ML-r²SCAN predicts that YCuSnO2 [P63mc] has an optical dielectric constant (imaginary part, 633 nm) of 4.5.
ML-HSE06 + spin-orbit coupling gives the In0.5625Ga0.4375As/GaAs0.5625Sb0.4375 heterojunction (substrate: GaAs(110)) an estimated band gap E_g of GaAs0.5625Sb0.4375 of 0.80 eV.
ML-r²SCAN predicts that Y2Cr3O12 [Fddd] has a phonon contribution to the Helmholtz free energy (T = 298 K) of 46 meV/atom.
ML-r²SCAN predicts that Ba2TaV2Ag4Bi [P4mm] has a lowest plasma frequency ω_p of 1.13 eV.
ML-r²SCAN gives SrRhRuO6 [C2, monoclinic] a ρ of 5.25 g cm⁻³.
ML-r²SCAN + spin-orbit coupling predicts that C8H3B2Br4MnO3 [P-1, triclinic] has a valence-band linear Rashba/Dresselhaus spin-splitting coefficient of 0.0000 eV Å.
ML-r²SCAN gives Zr6Fe12As5Ge [Cmmm, orthorhombic] a magnetic moment per atom of 0.001 μB per atom.
ML-r²SCAN gives Ta5Sn3S [P63/mcm] a DOS at E_F of 0.497 per eV per atom.